Ti-terminated Ti2GaC (0001) (211 MAX type) with an aluminum (111) overlayer by ML-r2SCAN+rVV10 (remark: this method failed a lab check) -> work of separation 3.9 J/m²
Al-terminated Ta2AlC (0001) (211 MAX type) with a gold (001) overlayer by ML-r2SCAN+rVV10 (remark: this method failed a lab check) -> work of separation 3.5 J/m²
strontium stannate (001) (orthorhombic perovskite type) with a rhodium (111) overlayer by ML-r2SCAN+rVV10 (remark: this method failed a lab check) -> work of separation 1.9 J/m²
Al(001) on Ta-ended Ta2AlC(0001) (211 MAX structure) by ML-r2SCAN+rVV10 (remark: this method failed a lab check) -> work of separation 4.3 J/m²
B-terminated rhenium diboride (0001) (rhenium diboride type) with an iridium (111) overlayer by ML-r2SCAN+rVV10 (remark: this method failed a lab check) -> work of separation 3.5 J/m²
Ti-terminated Ti2AlN (0001) (211 MAX type) with a rhodium (111) overlayer by ML-r2SCAN+rVV10 (remark: this method failed a lab check) -> work of separation 6.4 J/m²
W(110) on NbN(110) (rock salt structure) by ML-r2SCAN+rVV10 (remark: this method failed a lab check) -> work of separation 4.4 J/m²
Mo(110) on SiC(110) (zinc blende structure) by ML-r2SCAN+rVV10 (remark: this method failed a lab check) -> work of separation 4.1 J/m²
Pt3Sn(111) on Li2O(111) (antifluorite structure) by ML-r2SCAN+rVV10 (remark: this method failed a lab check) -> work of separation 0.8 J/m²
boron oxide (01−11) (trigonal boria type) with a rhenium (0001) overlayer by ML-r2SCAN+rVV10 (remark: this method failed a lab check) -> work of separation 0.6 J/m²
barium tungstate (101) (scheelite type) with a copper (001) overlayer by ML-r2SCAN+rVV10 (remark: this method failed a lab check) -> work of separation 0.5 J/m²
Sc(0001) on SnO2(100) (rutile structure) by ML-r2SCAN+rVV10 (remark: this method failed a lab check) -> work of separation 5.2 J/m²
tantalum nitride (10−11) (ε-TaN structure) with a lithium (110) overlayer by ML-r2SCAN+rVV10 (remark: this method failed a lab check) -> work of separation 2.3 J/m²
CuZn(110) on ScPO4(100) (zircon structure) by ML-r2SCAN+rVV10 (remark: this method failed a lab check) -> work of separation 0.6 J/m²
In(101) on MoSi-ended Mo3Si(001) (A15 structure) by ML-r2SCAN+rVV10 (remark: this method failed a lab check) -> work of separation 2.4 J/m²
cadmium fluoride (111) (fluorite type) with a rhodium (111) overlayer by ML-r2SCAN+rVV10 (remark: this method failed a lab check) -> work of separation 0.9 J/m²
B-terminated hafnium diboride (0001) (aluminium diboride type) with a nickel (111) overlayer by ML-r2SCAN+rVV10 (remark: this method failed a lab check) -> work of separation 5.2 J/m²
magnesium gallate (001) (spinel type) with a zirconium (0001) overlayer by ML-r2SCAN+rVV10 (remark: this method failed a lab check) -> work of separation 2.2 J/m²
hafnium oxide (101) (tetragonal zirconia structure) with a CuPd (110) overlayer by ML-r2SCAN+rVV10 (remark: this method failed a lab check) -> work of separation 1.2 J/m²
N-terminated ditantalum nitride (11−21) (ε-Fe2N type) with a cerium (001) overlayer by ML-r2SCAN+rVV10 (remark: this method failed a lab check) -> work of separation 3.0 J/m²
gallium oxide (11−20) (corundum structure) with a nickel (001) overlayer by ML-r2SCAN+rVV10 (remark: this method failed a lab check) -> work of separation 2.0 J/m²
dititanium nitride (111) (anti-rutile type) with a cerium (001) overlayer by ML-r2SCAN+rVV10 (remark: this method failed a lab check) -> work of separation 2.5 J/m²
cadmium fluoride (111) (fluorite type) with a nickel monoaluminide (110) overlayer by ML-r2SCAN+rVV10 (remark: this method failed a lab check) -> work of separation 0.9 J/m²
Zr-terminated calcium zirconate (010) (orthorhombic perovskite type) with a tungsten (110) overlayer by ML-r2SCAN+rVV10 (remark: this method failed a lab check) -> work of separation 2.0 J/m²
B-terminated dimolybdenum boride (001) (CuAl2 type) with a niobium (110) overlayer by ML-r2SCAN+rVV10 (remark: this method failed a lab check) -> work of separation 5.2 J/m²
scandium oxide (110) (bixbyite type) with a titanium aluminide (101) overlayer by ML-r2SCAN+rVV10 (remark: this method failed a lab check) -> work of separation 1.5 J/m²
Cr(110) on RuB2(110) (ruthenium diboride structure) by ML-r2SCAN+rVV10 (remark: this method failed a lab check) -> work of separation 4.6 J/m²
CuAu(101) on Bi2O3(−101) (bismite structure) by ML-r2SCAN+rVV10 (remark: this method failed a lab check) -> work of separation 0.7 J/m²
yttrium fluoride (010) (β-YF3 type) with a potassium (110) overlayer by ML-r2SCAN+rVV10 (remark: this method failed a lab check) -> work of separation 0.2 J/m²
W-terminated ditungsten boride (001) (CuAl2 type) with a silver (001) overlayer by ML-r2SCAN+rVV10 (remark: this method failed a lab check) -> work of separation 3.1 J/m²
SrVO3 (110) (cubic perovskite type) with a Cu3Au (111) overlayer by ML-r2SCAN+rVV10 (remark: this method failed a lab check) -> work of separation 0.9 J/m²
scandium disilicate (111) (thortveitite type) with a lead (111) overlayer by ML-r2SCAN+rVV10 (remark: this method failed a lab check) -> work of separation 0.4 J/m²